Predictions of a model fitted to DFT for possibly hypothetical materials:

ML-r2SCAN+rVV10 with HSE06 band edges run on cubic ZnS(110)/CaO2H2(0001) interface finished: valence band discontinuity ΔEv (positive if higher in ZnS) = -0.16 eV
ML-r2SCAN+rVV10 with HSE06 band edges run on ML HfSe2/VTe2 (remark: this method failed a lab check) finished: n-type SBH = 0.27 eV
ML-HSE06 hybrid DFT run on InPO4 [Cmcm] finished: predicted energy gap = 4.42 eV
ML-r2SCAN meta-GGA run on amorphous iron-nickel-boron (41 at.% Fe, 40 at.% Ni and 19 at.% B) (remark: a learned potential made the glass) finished: density (d) = 7.87 g/cc